Estimated by a model fitted to DFT

Crystal	Symmetry	Case	Method	Remark	Result
cubic GaAs	-	nearest-neighbor pair of interstitial K and As at a Ga site	ML-HSE06	-	energy lowering upon pairing, As_Ga(+2) + K_i(+1) → As_Ga–K_i(+3) -0.63 eV
monoclinic Ga2O3	-	Cr atom at an interstitial site beside a S atom occupying an O site	estimated HSE06	shallow levels aren't counted	+6/+5 thermodynamic level below the CBM 3.84 eV
monoclinic ZrO2	-	Ti at a site normally held by Zr with the Ga_O substitutional defect as its nearest neighbour	surrogate HSE06	-	binding energy of the pair in charge state -3 0.21 eV
4H-SiC	P63mc	single Li interstitial immediately neighbouring the K_i defect	estimated HSE06	shallow levels aren't counted	ε(+2/0) measured down from the conduction band edge 0.65 eV